Properties predicted by machine learning for materials that may not exist:

We ran ML-r2SCAN on Sr2GaGe in P21/m and found that its ρλ figure of merit along the worst transport axis is 108 ×10⁻¹⁶ Ω m². When YNi3CuHg in P2/m is calculated with ML-r2SCAN, the ρλ figure of merit along the worst transport axis is 18.6 ×10⁻¹⁶ Ω m². When Fe3Zn5 in Fmmm is calculated with ML-r2SCAN, the ρλ figure of merit along the worst transport axis is 13.3 ×10⁻¹⁶ Ω m². When ZrAl7Fe2Ni in Cmcm is calculated with ML-r2SCAN, the ρλ figure of merit along the worst transport axis is 46.1 ×10⁻¹⁶ Ω m². When Y3TaGa2 in Fmm2 is calculated with ML-r2SCAN, the ρλ figure of merit along the worst transport axis is 42.9 ×10⁻¹⁶ Ω m². We ran ML-r2SCAN on MnPd4CuGa2 in P4/mmm and found that its ρλ figure of merit along the worst transport axis is 15.1 ×10⁻¹⁶ Ω m². We ran ML-r2SCAN on SmGa4Cu2Ni2Pt in P63/mmc and found that its ρλ figure of merit along the worst transport axis is 19.7 ×10⁻¹⁶ Ω m². We ran ML-r2SCAN on Sr2Al13Zn2Si3Ir4 in Pmm2 and found that its ρλ figure of merit along the worst transport axis is 84 ×10⁻¹⁶ Ω m². We ran ML-r2SCAN+U on FeCoPd2O4 in P4/mmm and found that its ρλ figure of merit along the worst transport axis is 193 ×10⁻¹⁶ Ω m². We ran ML-r2SCAN on Ca3AuAl3Sn2 in P-62m and found that its ρλ figure of merit along the worst transport axis is 57 ×10⁻¹⁶ Ω m². We ran ML-r2SCAN on K2Cu3AgAs4 in P-4m2 and found that its ρλ figure of merit along the worst transport axis is 47.2 ×10⁻¹⁶ Ω m². When Zr2MgRh3 in P-3m1 is calculated with ML-r2SCAN, the ρλ figure of merit along the worst transport axis is 14.8 ×10⁻¹⁶ Ω m². We ran ML-r2SCAN on Pd2YRuO6 in P21/c and found that its ρλ figure of merit along the worst transport axis is 289 ×10⁻¹⁶ Ω m². When Hf2Ru5InB2 in P4/mbm is calculated with ML-r2SCAN, the ρλ figure of merit along the worst transport axis is 25.3 ×10⁻¹⁶ Ω m². We ran ML-r2SCAN on Ag6Ge in P-6 and found that its ρλ figure of merit along the worst transport axis is 15.0 ×10⁻¹⁶ Ω m². When LaMnOTe2 in C2/m is calculated with ML-r2SCAN, the ρλ figure of merit along the worst transport axis is 87 ×10⁻¹⁶ Ω m². When Ba4BiSb2 in Cmcm is calculated with ML-r2SCAN+rVV10, the ρλ figure of merit along the worst transport axis is 117 ×10⁻¹⁶ Ω m². We ran ML-r2SCAN+rVV10 on Sc3GaZn in P21/m and found that its ρλ figure of merit along the worst transport axis is 45.2 ×10⁻¹⁶ Ω m². We ran ML-r2SCAN+rVV10 on Y4SbPaSe2 in Imma and found that its ρλ figure of merit along the worst transport axis is 43.4 ×10⁻¹⁶ Ω m². We ran ML-r2SCAN on La6Mg16In5Sn12Ir9 in P-4m2 and found that its ρλ figure of merit along the worst transport axis is 60 ×10⁻¹⁶ Ω m². We ran ML-r2SCAN on Nb3Al2Ga4As2Pt in Cmm2 and found that its ρλ figure of merit along the worst transport axis is 61 ×10⁻¹⁶ Ω m². We ran ML-r2SCAN on CaMgIrSn in Cmc21 and found that its ρλ figure of merit along the worst transport axis is 43.9 ×10⁻¹⁶ Ω m². When YbRhIn4 in Pmma is calculated with ML-r2SCAN, the ρλ figure of merit along the worst transport axis is 32.0 ×10⁻¹⁶ Ω m². We ran ML-r2SCAN on Ti5VO6 in Immm and found that its ρλ figure of merit along the worst transport axis is 37.1 ×10⁻¹⁶ Ω m². We ran ML-r2SCAN on NbV4Fe4Sn4Mo in P2/m and found that its ρλ figure of merit along the worst transport axis is 41.8 ×10⁻¹⁶ Ω m². We ran ML-r2SCAN on Ca3ZnCo2Si6Ag3 in Imm2 and found that its ρλ figure of merit along the worst transport axis is 31.4 ×10⁻¹⁶ Ω m². When La2Y6IrRh in C2/m is calculated with ML-r2SCAN, the ρλ figure of merit along the worst transport axis is 37.3 ×10⁻¹⁶ Ω m². We ran ML-r2SCAN on YRh3Ge2 in Imma and found that its ρλ figure of merit along the worst transport axis is 77 ×10⁻¹⁶ Ω m². When In14AlGa in Amm2 is calculated with ML-r2SCAN, the ρλ figure of merit along the worst transport axis is 10.9 ×10⁻¹⁶ Ω m². When Zr2V7ReMoIr in Cmcm is calculated with ML-r2SCAN, the ρλ figure of merit along the worst transport axis is 18.3 ×10⁻¹⁶ Ω m². We ran ML-r2SCAN+rVV10 on La6SbP2S3 in Cm and found that its ρλ figure of merit along the worst transport axis is 30.4 ×10⁻¹⁶ Ω m². When Pd2Cu4AlGe3 in P-4m2 is calculated with ML-r2SCAN, the ρλ figure of merit along the worst transport axis is 14.3 ×10⁻¹⁶ Ω m².